# ML estimates for materials that may not exist (not calculations)

glassy As₀.₂₄Se₀.₆₉S₀.₀₇ | ML-HSE06 (remark: a learned potential made the glass) | predicted Eg (without band tails) 2.19 eV
amorphous As39S44Se17 | ML-HSE06 (remark: a learned potential made the glass) | predicted Eg (without band tails) 2.51 eV
glassy Si₀.₆₇Al₀.₂Ta₀.₁₃O₁.₉₆₅ | ML-HSE06 (remark: a learned potential made the glass) | predicted band gap Eg including band-tail states 5.12 eV
amorphous Sr42Mg41Si12Ta5 oxide | ML-r²SCAN (remark: a learned potential made the glass) | predicted band gap Eg including band-tail states 3.62 eV
glassy Si₀.₁₂Sb₀.₂₂S₀.₆₆ | ML-HSE06 (remark: a learned potential made the glass) | predicted Eg (without band tails) 2.70 eV
amorphous S69Y31 oxide | ML-r²SCAN (remark: a learned potential made the glass) | predicted band gap Eg including band-tail states 4.45 eV
glassy Ge₀.₂Te₀.₅₁Se₀.₂₉ | ML-HSE06 (remark: a learned potential made the glass) | predicted Eg (without band tails) 1.57 eV
amorphous As27Sb10S63 | ML-HSE06 (remark: a learned potential made the glass) | predicted Eg (without band tails) 2.53 eV
glassy SiLaYOxNy (Si:La:Y = 65:19:16, O:N = 89:11) | ML-r²SCAN (remark: a learned potential made the glass) | predicted band gap Eg including band-tail states 3.86 eV
amorphous Si83Ta17 oxynitride with 32% N | ML-r²SCAN (remark: a learned potential made the glass) | predicted band gap Eg including band-tail states 2.41 eV
glassy SiTaAlOxNy (Si:Ta:Al = 74:17:9, O:N = 61:39) | ML-HSE06 (remark: a learned potential made the glass) | predicted band gap Eg including band-tail states 3.40 eV
amorphous Sb70La19Ti11 oxynitride with 34% N | ML-r²SCAN (remark: a learned potential made the glass) | predicted band gap Eg including band-tail states 2.10 eV